Properties predicted by machine learning for real and hypothetical materials (not first-principles results):

Calculations on the cubic BaZrO₃(110)/trigonal BaMg₂Sb₂(0001) heterointerface with ML-r²SCAN+rVV10 with HSE06 band edges yield a valence offset (film less substrate) of -3.6 eV. With ML-r2SCAN, we obtain for RbBa₂SbO₅ [Immm] a hole mass of 4 m_e. Calculations on Sr3Al4 [Immm] with ML-r2SCAN yield a bulk modulus of 33 GPa. With ML-r²SCAN+rVV10 with HSE06 band edges, we obtain for the rhombohedral KPrO₂(0001)/orthorhombic InS(010) heterointerface (remark: 4f levels left out) a valence offset (film less substrate) of 1.3 eV. With ML-r²SCAN+U, we obtain for CuC₂O₄·3H₂O [Pcca] (temperature: 300 K) an isotopically pure lattice thermal conductivity of 2.0 W/(m K). Calculations on the germanium vacancy in Ge₃Si₁₃ [P1] with ML-HSE06 (remark: further charges may be stable) yield a transition level above valence band (0/-1) of 0.8 eV. With ML-r2SCAN, we obtain for the (10-12) facet of Ba₃MnS₅ [P6₃/mcm] a surface energy of 0.5 J/m2. Calculations on Sb(0001) bonded to Ta₂Si(101) with ML-r²SCAN+rVV10 (remark: this method failed a lab check) yield a work of separation of 1.8 J/m². Calculations on the (101) facet of Ni₅InGe [P4/mmm] with ML-r2SCAN yield an adsorption energy of OOH by r2SCAN of 3.0 eV. With ML-r2SCAN, we obtain for Hf in Ti at 650 K a free energy of segregation to grain boundaries of -0.1 eV. With ML-r²SCAN+rVV10, we obtain for BaPd₂F₁₂ [R-3] (remark: without LO-TO splitting) a highest zone-center phonon of 647 cm-1. With ML-r²SCAN+U, we obtain for RbZn₄B₅O₁₂ [P-1] a hole mass of 7 m_e. Calculations on CaSn0.75Ti0.25O3/KTa0.75Sb0.25O3 on LaGaO3(001) with an ML model of a dielectric-dependent hybrid+SOC (remark: this method failed a lab check) yield an electron barrier from the first layer into the second of -1.2 eV. With ML-HSE06, we obtain for VMnGa8 [Pm-3m] a predicted band gap of 0.0 eV. With ML-r²SCAN+rVV10, we obtain for RbInS2 [P-4m2] (at 300 K) an isotopically pure lattice thermal conductivity of 2.9 W/(m K). Calculations on amorphous GeAsTeS (atomic ratio Ge:As:Te:S = 16:19:29:36) with an ML model of a learned potential yield a density of 4.0 g/cm³. Calculations on the Al₀.₁₂₅Ga₀.₈₇₅N/In₀.₀₆₂₅Al₀.₁₈₇₅Ga₀.₇₅N interface, coherently strained to (10−10)-oriented GaN with ML-HSE06+SOC (remark: this method failed a lab check) yield an electron barrier from the first layer into the second of -0.1 eV. Calculations on amorphous AsTeS (atomic ratio As:Te:S = 20:29:51) with ML-r2SCAN (remark: a learned potential made the glass) yield a static dielectric constant of 15. With ML-r²SCAN, quasi-harmonic to first order, we obtain for Ta₇O₁₇ [Pmmm] a mean linear thermal expansion at 300 K by r2SCAN of 3 10⁻⁶/K. With ML-r2SCAN, we obtain for Zn₂OSe [Cmc2₁] an electron effective mass of 0.15 m_e. Calculations on the (10-10) facet of ScPt₂ [P6₃/mmc] with ML-r2SCAN yield a work function of 4.0 eV. Calculations on the β-Ag₂MoO₄(110)/hexagonal ZnO(10-10) heterointerface, coincidence cell 2 with ML-r²SCAN+rVV10 with HSE06 band edges yield a valence offset (film less substrate) of 0.3 eV. Calculations on the (001) facet of RuOsS₄ [P2₁2₁2₁] with ML-r²SCAN+rVV10 yield an ionization potential of 5.1 eV. With an ML model of a learned potential, we obtain for amorphous GeSiAsSe (atomic ratio Ge:Si:As:Se = 40:11:24:25) a density of 4.5 g/cm³.